Estimated by a model fitted to DFT

Q: What does estimated r²SCAN+rVV10 give for cubic BaMoO3(111) on a rock-salt HoAs(100) substrate?
A: The work of separation is 2.01 J m⁻².

Task: estimate the estimated r²SCAN+rVV10 result for fcc Pb(100) on a hexagonal Ta2GaC(0001) substrate.
Answer: work of separation 2.54 J m⁻²

Q: What does estimated r²SCAN+rVV10 give for cubic BeS(110) on a rock-salt KH(110) substrate?
A: The work of separation is 0.36 J m⁻².

Task: estimate the estimated r²SCAN+rVV10 result for cubic ScSb(100) on a cubic TiC(100) substrate.
Answer: work of separation 1.1 J m⁻²

Task: estimate the estimated r²SCAN+rVV10 result for cubic Li2Se(110) on a pyrochlore Ca2Nb2O7(110) substrate.
Answer: work of separation 0.54 J m⁻²

Task: estimate the estimated r²SCAN+rVV10 result for Pm-3m Ba3SnO(111) on P-3m1 SrMg2N2(0001) (remark: this method failed a lab check: work of separation).
Answer: work of separation 0.91 J m⁻²

Task: estimate the estimated r²SCAN+rVV10 result for monoclinic TiS3(001) on a rhombohedral B6P(10-11) substrate.
Answer: work of separation 1.55 J m⁻²

Q: What does estimated r²SCAN+rVV10 give for cubic RuAl(100) on an orthorhombic FeAl3Si2(001) substrate?
A: The work of separation is 6.26 J m⁻².

Q: What does estimated r²SCAN+rVV10 give for P63/mmc Zr(0001) on P-3m1 BaMg2P2(0001) (remark: this method failed a lab check: work of separation)?
A: The work of separation is 1.64 J m⁻².

Task: estimate the estimated r²SCAN+rVV10 result for Pm-3n Nb3Sn(111) on P63/mmc Sr(0001).
Answer: work of separation 1.92 J m⁻²

Q: What does estimated r²SCAN+rVV10 give for I-42d CdSiAs2(110) on I-42d MgGeP2(110)?
A: The work of separation is 1.57 J m⁻².

Task: estimate the estimated r²SCAN+rVV10 result for cubic Cu3Au(111) on a rhombohedral Bi(0001) substrate.
Answer: work of separation 1.14 J m⁻²

Task: estimate the estimated r²SCAN+rVV10 result for tetragonal PaAs2(001) on a MAX-phase Zr2InN(0001) substrate.
Answer: work of separation 3.19 J m⁻²

Task: estimate the estimated r²SCAN+rVV10 result for P63mc MoN(10-10) on Pm-3m ThRh3(100).
Answer: work of separation 4.26 J m⁻²

Q: What does estimated r²SCAN+rVV10 give for cubic TmMg(110) on a β-Ta2N(11-2-1) substrate?
A: The work of separation is 3.13 J m⁻².

Task: estimate the estimated r²SCAN+rVV10 result for monoclinic ZrTe3(001) on a hexagonal ZrB2(11-20) substrate.
Answer: work of separation 1.23 J m⁻²